# Estimates from a network trained on simulations for materials that may not exist (not simulated directly)

When Au2 Ca1 Ta1 [P4/mmm, no. 123] is calculated with ML-DFT (r2SCAN), the C33 is 137 GPa.

When Cr3 Te6 W1 [R-3, no. 148] is calculated with ML-DFT (r2SCAN), the DFT+SOC formation energy is -0.23 eV per atom.

When La2 O2 Se1 [I4/mmm, no. 139] is calculated with ML-r2SCAN+SOC, the spin splitting of the valence band is 0.00 meV.

When Au1 Si1 Sn2 Sr1 [I4mm, no. 107] is calculated with ML-DFT (r2SCAN), the r.m.s. Fermi speed is 9.5 ×10⁵ m/s.

We ran ML-DFT (r2SCAN) on In3 Ir3 Sr2 Ti2 Zr2 [P-4m2, no. 115] and found that its interband contribution to ε2 at 5 eV is 8.9.

We ran ML-r2SCAN shifted to the HSE06 gap+SOC on Mg7 Sn1 Te8 [I41/a, no. 88] and found that its refractive index in the long-wavelength limit is 2.72.

We ran ML-r2SCAN shifted to the HSE06 gap on Al1 Cu1 F8 O1 Se1 [P-1, no. 2] and found that its birefringence at 589 nm is 0.78.

When P-3m1 HfTe2(0001) on Fm-3m CaSe(100) is calculated with ML-r2SCAN+rVV10 with HSE06 band edges (remark: this method failed a lab check), the hole barrier height is 0.37 eV.

When In1 Ni1 O6 Y1 [P42nm, no. 102] is calculated with ML-r2SCAN+U, the max. atomic-sphere spin moment ms is 1.02 μB.

When Al3 Ca1 Cu1 Ge2 Sc2 [Amm2, no. 38] is calculated with ML-DFT (r2SCAN), the ε2 at 633 nm is 24.8.

When Ca1 F6 Te1 [C2/m, no. 12] is calculated with ML-DFT (r2SCAN), the vibrational Helmholtz energy A_vib at 100 K is 37.2 meV per atom.

When Al1 Nb2 Ti2 [I4/mmm, no. 139] is calculated with ML-DFT (r2SCAN), the Poisson's ratio σ is 0.333.

We ran ML-DFT (r2SCAN) on Y3Sc3Al2N8 [P21/c] and found that its total intensity of the IR-active modes is 25403 km/mol.

We ran ML-DFT (r2SCAN) on Cu9 La1 Zr4 [I4/mcm, no. 140] and found that its r.m.s. Fermi speed is 2.55 ×10⁵ m/s.

We ran ML-r2SCAN shifted to the HSE06 gap on Ba3NpOs2O12 [P1] and found that its birefringence at 589 nm is 0.57.

When Cl1 Li3 S3 Te1 [R3m, no. 160] is calculated with ML-r2SCAN+rVV10, the hole DOS mass mdh is 2.73 m_e.

When Br5 F3 K8 [R-3m, no. 166] is calculated with ML-r2SCAN+rVV10 shifted to the HSE06 gap, the direct absorption edge (α = 1 μm⁻¹) is 5.88 eV.

We ran ML-r2SCAN+rVV10 on C18H54B2S2Cu4 [P-1, no. 2] and found that its m*_DOS (electrons) is 1.92 m_e.

When the (211) surface plane of Bi [Pm-3m, no. 221] is calculated with ML-r2SCAN+rVV10, the azimuthally averaged tensile surface stress is 0.29 N/m.

When Cd3 Dy3 K2 Te9 Tl1 [Cmcm, no. 63] is calculated with ML-r2SCAN+rVV10, the volumetric mass density is 6.17 g/cm^3.

When Ga8 Mo1 Ru1 [Pmma, no. 51] is calculated with ML-DFT (r2SCAN), the cohesive energy is 3.66 eV per atom.

We ran ML-r2SCAN+U on Ag1 Br6 K1 U1 [P63/mmc, no. 194] and found that its in-plane (ab) hole effective mass is 9.2 m_e.

When S1 Sn3 Te2 [Immm, no. 71] is calculated with ML-r2SCAN+rVV10, the interband contribution to ε2 at 1.5 eV is 53.6.

We ran ML-DFT (r2SCAN) on AgNi5S8 [F-43m] and found that its longitudinal elastic wave velocity (vl) is 5.47 km/s.

When C19 Ti18 [Amm2, no. 38] is calculated with ML-DFT (r2SCAN), the density of states at the Fermi level is 0.165 per eV per atom.

When the Te_S defect in Mg10 S8 Se1 Te1 [I4/mmm, no. 139] (Δμ at the growth limit of lowest defect ΔHf) is calculated with ML-r2SCAN with HSE06 band edges (remark: further charges may be stable), the formation energy at the VBM for charge state +2 is 0.93 eV.

We ran ML-DFT (r2SCAN) on Te2 Th1 Ti1 [Ama2, no. 40] and found that its ρλ along the most favorable axis is 48.9 ×10⁻¹⁶ Ω m².

When F8 Fe1 La2 [C2/m, no. 12] is calculated with ML-r2SCAN+U+rVV10, the predicted fundamental gap including spin–orbit effects is 3.47 eV.

We ran ML-r2SCAN+rVV10 on As1 N1 Sr2 Zn1 [P21/m, no. 11] and found that its splitting between the lowest and second-lowest conduction bands is 0.05 eV.

We ran ML-DFT (r2SCAN) on Cu2 Mg1 Pt2 S5 [Cm, no. 8] and found that its polaron effective mass mp* (holes) is 1.08 m_e.

When Ca1 Co1 In1 [P31c, no. 159] is calculated with ML-DFT (r2SCAN), the magnetisation μ0M is 0.150 T.

When Ca6 Ir3 Rh1 [P21/m, no. 11] is calculated with ML-DFT (r2SCAN), the min. plasma freq. is 1.58 eV.